Machine-learning estimates, not calculations

Cu replacing Mg neighboring interstitial Ni (Cu_Mg–Ni_i) in rock-salt magnesia was studied in surrogate HSE06 hybrid DFT (remark: shallow levels aren't counted), where its acceptor ionization energy (−/0) equals 4.62 eV. Within ML-estimated HSE06 hybrid DFT, Li on Ga's site next to W on Zn's site in InGaZnO4 [P2/m] (an ordered alloy) is found to have a complex binding energy for (Li_Ga–W_Zn) (q = +2) from Li_Ga (q = -2) + W_Zn (q = +4) (positive = bound) of 2.84 eV. Within surrogate HSE06 hybrid DFT, Cl replacing O neighboring Zn replacing Be (Cl_O–Zn_Be) in bromellite (beryllia) is found to have a complex binding energy for neutral pair from neutral constituents (positive = bound) of 1.78 eV. P replacing Al neighboring Sc replacing Al (P_Al–Sc_Al) in theta-aluminum oxide was studied in ML-estimated HSE06 hybrid DFT (remark: shallow levels aren't counted), where its (2−/0) charge transition level above the VBM equals 5.71 eV.